# Properties predicted by machine learning for real and hypothetical materials (not first-principles results)

interface of SrSnO₃ with PbHfO₃, pseudomorphic on PbSn₀.₅Ti₀.₅O₃(001) | an ML model of a dielectric-dependent hybrid with spin–orbit coupling (remark: this method failed a lab check) | CBO (PbHfO₃ − SrSnO₃) 0.48 eV
monolayer SnSe on Ag(100) | ML-r2SCAN+rVV10 | energy per unit area to separate the interface into unrelaxed slabs 0.89 J m⁻²
rhombohedral RbK₂Cu₃P₂ [R3̄m, no. 166] | ML-DFT-r2SCAN | average LTC at room temperature excluding isotope scattering, from r2SCAN Boltzmann transport calculations 1.25 W/m·K
tetragonal Sc₄Fe₃Co [P4/nmm, no. 129] | ML-DFT-r2SCAN | Drude plasma energy ħΩ_p 3.76 eV
monoclinic Na₂CdSi₂S₆ [Cc, no. 9] | ML-DFT-r2SCAN | high-frequency dielectric constant ε_∞ (r2SCAN) 4.12
triclinic LiMn₆O₁₂ [P1̄, no. 2] | ML-r2SCAN+U, with HSE06's ε∞ | static k value 14.0
trigonal SrBi₂O₆ [P3̄1m, no. 162], Ho_Bi defect | ML-DFT-HSE06 (remark: further charges may be stable; 4f levels left out) | acceptor level (−1/0) above E_v 1.57 eV
rhombohedral ZnPtF₆ [R3̄, no. 148], Li_Zn defect | ML-DD-RSH-CAM (remark: further charges may be stable) | acceptor level (−1/0) above E_v 2.25 eV
amorphous zinc aluminum tantalum oxide (Zn₀.₆₇Al₀.₂₅Ta₀.₀₈O₁.₂₄₅) | ML-r2SCAN+rVV10 (remark: a learned potential made the glass) | Young's modulus of elasticity 101 GPa
C2/c Ta2O5(100) on R-3m GaGeTe(0001) | ML-r2SCAN+rVV10 with HSE06 band edges | VBO (Ta₂O₅ − GaGeTe) -4.01 eV
interface between a-Ta₀.₉Nb₀.₁O₂.₅ and Si | ML-r2SCAN with hybrid band edges (remark: a learned potential made the glass; this method failed a lab check) | CBO (Ta₀.₉Nb₀.₁O₂.₅ − Si) 0.52 eV
film of orthorhombic YGe(001) on cubic ZnSe(110) | ML-r2SCAN+rVV10 (remark: this method failed a lab check) | work of separation 1.06 J m⁻²
AgNbO3/SrHf0.75Ti0.25O3 on SrTiO3(001) | an ML model of a dielectric-dependent hybrid with spin–orbit coupling (remark: this method failed a lab check) | VBO (AgNbO₃ − SrHf₀.₇₅Ti₀.₂₅O₃) 1.16 eV
interface of Si₀.₇₅Ge₀.₁₅₆₂₅Sn₀.₀₉₃₇₅ with Ga₀.₅In₀.₅P, pseudomorphic on Ge(001) | ML-HSE06 with spin–orbit coupling (remark: this method failed a lab check) | CBO (In₀.₅Ga₀.₅P − Si₀.₇₅Ge₀.₁₅₆₂₅Sn₀.₀₉₃₇₅) 0.47 eV
ML GaSe contacted by NbSe₂ | ML-r2SCAN+rVV10 | energy per unit area to separate the interface into unrelaxed slabs 0.26 J m⁻²
cubic Cd₈Te₇S [F4̄3m, no. 216] | ML-r2SCAN+rVV10 | hole eff. mass 0.62 m0